Estimates, from a fitted model

# ML-estimated ionisation potential [eV]; ML-estimated coefficient of linear thermal expansion [10⁻⁶/K]; ML-estimated formation enthalpy [eV/atom]
CaCuSF: 4.94 17.0 -2.3
Sr2GeTe2S2: 5.54 16.4 -1.4
Zn4Se3S0.85Au0.15: 6.46 7.7 -0.9
GaO: 6.47 7.7 -2.0
monoclinic Sn2H8SeS2N4Cl2 (#14): 6.75 23.0 -0.36
CH6NSnF3: 7.38 27.7 -1.0
CoSbS2: 5.37 12.0 -0.43
Zn0.99Sn1.01N2: 5.96 5.3 -0.15
Ta2GeBr12: 7.12 30.3 -0.9
Ba4As0.416N2.184: 2.25 14.5 -0.80
K4Au3Cl13: 7.67 39.7 -1.1
OH6NSnCl3: 6.81 26.7 -0.79
MgTi3TeH10N2: 4.91 17.3 -0.55
SnI3SH5N2: 5.73 27.4 -0.33
AgH8Ge3S3N5: 6.24 15.8 -0.22
NiPO3: 7.64 10.1 -2.0
CaCuTeF: 4.85 17.7 -2.0
K2Hf7S16: 5.42 13.5 -1.8
InSb0.95O0.05: 4.89 6.1 -0.16
ordered SnSe0.5S0.5: 4.91 15.3 -0.49
Te0.95Se0.05: 5.33 26.8 -0.02
CaCuSeF: 4.80 17.7 -2.2
Zn1.5Sn0.5N2: 5.75 6.1 -0.12
AgCSSb: 5.29 14.5 0.20